{"formula": "monoclinic HgCdO₂(111̄) on top of cubic BaSnO₃(100)", "xc": "ML-r2SCAN+rVV10 with HSE06 band edges", "valence-band offset (HgCdO₂ minus BaSnO₃) [eV]": 0.48}
{"formula": "I4/m CsAgO(110) on Fm-3m Rb2Se(110)", "xc": "ML-r2SCAN+rVV10 with HSE06 band edges", "valence-band offset (CsAgO minus Rb₂Se) [eV]": -0.54}
{"formula": "Cmc21 Si2N2O(100) on Pnma BaCO3(001)", "xc": "ML-r2SCAN+rVV10 with HSE06 band edges", "valence-band offset (Si₂N₂O minus BaCO₃) [eV]": -2.27}
{"formula": "Pm-3m KZnF3(110) on F-43m SiC(110)", "xc": "ML-r2SCAN+rVV10 with HSE06 band edges", "valence-band offset (KZnF₃ minus SiC) [eV]": -3.52}
{"formula": "P2/c MgWO4(110) on F-43m InP(100)", "xc": "ML-r2SCAN+rVV10 with HSE06 band edges", "valence-band offset (MgWO₄ minus InP) [eV]": -3.67}
{"formula": "Pmc21 ScAlN2(010) [wurtzite (10-10)] on P63/mmc InGaO3(0001)", "xc": "ML-r2SCAN+rVV10 with HSE06 band edges", "valence-band offset (ScAlN₂ minus InGaO₃) [eV]": 1.90}
{"formula": "Ia-3 Gd2O3(110) on Pnma Sr2Si(001)", "xc": "ML-r2SCAN+rVV10 with HSE06 band edges", "remark": "4f levels left out", "valence-band offset (Gd₂O₃ minus Sr₂Si) [eV]": -4.12}
{"formula": "trigonal BeF₂(101̄1) on top of orthorhombic AgCuS(110), fit 2", "xc": "ML-r2SCAN+rVV10 with HSE06 band edges", "valence-band offset (BeF₂ minus AgCuS) [eV]": -6.79}
{"formula": "orthorhombic KCuO₂(010) on top of tetragonal WO₃(001)", "xc": "ML-r2SCAN+rVV10 with HSE06 band edges", "valence-band offset (KCuO₂ minus WO₃) [eV]": 1.07}
{"formula": "P-4m2 AlInAs2(001) [zincblende (100)] on Fd-3m CoAl2O4(100)", "xc": "ML-r2SCAN+rVV10 with HSE06 band edges", "valence-band offset (AlInAs₂ minus CoAl₂O₄) [eV]": 1.79}
{"formula": "cubic KHgF₃(110) on top of hexagonal MoSe₂(0001), fit 2", "xc": "ML-r2SCAN+rVV10 with HSE06 band edges", "valence-band offset (KHgF₃ minus MoSe₂) [eV]": -1.47}
{"formula": "tetragonal Pb₂ZrTiO₆(110) [perovskite (100)] on top of rhombohedral CuRhO₂(011̄2)", "xc": "ML-r2SCAN+rVV10 with HSE06 band edges", "valence-band offset (Pb₂ZrTiO₆ minus CuRhO₂) [eV]": -0.97}
{"formula": "tetragonal K₂HgO₂(001) on top of orthorhombic Sb₂S₃(100)", "xc": "ML-r2SCAN+rVV10 with HSE06 band edges", "valence-band offset (K₂HgO₂ minus Sb₂S₃) [eV]": 0.92}
{"formula": "I4122 CdAs2(100) on Fm-3m PbTe(100)", "xc": "ML-r2SCAN+rVV10 with HSE06 band edges", "valence-band offset (CdAs₂ minus PbTe) [eV]": 0.06}
{"formula": "orthorhombic MgSiN₂(010) on top of hexagonal ZnS(0001)A, fit 2", "xc": "ML-r2SCAN+rVV10 with HSE06 band edges", "valence-band offset (MgSiN₂ minus ZnS) [eV]": -0.58}
{"formula": "cubic AlSb(110) on top of orthorhombic InS(100)", "xc": "ML-r2SCAN+rVV10 with HSE06 band edges", "valence-band offset (AlSb minus InS) [eV]": 1.48}
{"formula": "monoclinic CaGa₄O₇(201̄) on top of tetragonal TeO₂(100)", "xc": "ML-r2SCAN+rVV10 with HSE06 band edges", "valence-band offset (CaGa₄O₇ minus TeO₂) [eV]": -0.58}
{"formula": "I4/mmm KrF2(101) on P3221 SiO2(10-11), fit 2", "xc": "ML-r2SCAN+rVV10 with HSE06 band edges", "valence-band offset (KrF₂ minus SiO₂) [eV]": 0.36}
{"formula": "R-3m NaYS2(10-14) on F-43m AlAs(110), fit 2", "xc": "ML-r2SCAN+rVV10 with HSE06 band edges", "valence-band offset (NaYS₂ minus AlAs) [eV]": -1.50}
{"formula": "I-42d CuPN2(101) on I-4 ZnGa2Te4(100)", "xc": "ML-r2SCAN+rVV10 with HSE06 band edges", "valence-band offset (CuPN₂ minus ZnGa₂Te₄) [eV]": -0.82}
{"formula": "rhombohedral Al₂O₃(0001) on top of Ruddlesden-Popper Ba₂ZrS₄(001)", "xc": "ML-r2SCAN+rVV10 with HSE06 band edges", "valence-band offset (Al₂O₃ minus Ba₂ZrS₄) [eV]": -2.17}
{"formula": "Pnna BiTaO4(110) on F-43m GaAs(110)", "xc": "ML-r2SCAN+rVV10 with HSE06 band edges", "valence-band offset (BiTaO₄ minus GaAs) [eV]": -3.08}
{"formula": "cubic MgS(100) on top of cubic KCl(100)", "xc": "ML-r2SCAN+rVV10 with HSE06 band edges", "valence-band offset (MgS minus KCl) [eV]": 2.31}
{"formula": "Cmce P(010) on F-43m GaAs(111)B", "xc": "ML-r2SCAN+rVV10 with HSE06 band edges", "valence-band offset (P minus GaAs) [eV]": -0.06}
{"formula": "rhombohedral TlSbTe₂(112̄0) on top of orthorhombic MoO₃(100)", "xc": "ML-r2SCAN+rVV10 with HSE06 band edges", "valence-band offset (TlSbTe₂ minus MoO₃) [eV]": 3.02}
{"formula": "tetragonal XeF₂(110) on top of cubic BP(100)", "xc": "ML-r2SCAN+rVV10 with HSE06 band edges", "valence-band offset (XeF₂ minus BP) [eV]": -1.01}
{"formula": "Fm-3m NaH(100) on I-42d AgGaSe2(103)", "xc": "ML-r2SCAN+rVV10 with HSE06 band edges", "valence-band offset (NaH minus AgGaSe₂) [eV]": -0.50}
{"formula": "tetragonal ZnGa₂Se₄(001) on top of YGaAs₂(001) [P4̄m2] [zincblende (100)]", "xc": "ML-r2SCAN+rVV10 with HSE06 band edges", "valence-band offset (ZnGa₂Se₄ minus YGaAs₂) [eV]": -0.97}
{"formula": "P-4m2 AlGaAs2(112) [zincblende (110)] on I-42m Cu2ZnGeS4(103)", "xc": "ML-r2SCAN+rVV10 with HSE06 band edges", "valence-band offset (AlGaAs₂ minus Cu₂ZnGeS₄) [eV]": 0.26}
{"formula": "Amm2 Gd4O4Se3(100) on I41/amd ScPO4(100)", "xc": "ML-r2SCAN+rVV10 with HSE06 band edges", "remark": "4f levels left out", "valence-band offset (Gd₄O₄Se₃ minus ScPO₄) [eV]": 3.16}
{"formula": "antifluorite Li₂O(111) on top of rhombohedral Ga₃PO₇(112̄0)", "xc": "ML-r2SCAN+rVV10 with HSE06 band edges", "valence-band offset (Li₂O minus Ga₃PO₇) [eV]": 1.27}
{"formula": "trigonal BaZnO₂(0001) on top of trigonal HfS₂(0001)", "xc": "ML-r2SCAN+rVV10 with HSE06 band edges", "valence-band offset (BaZnO₂ minus HfS₂) [eV]": 0.09}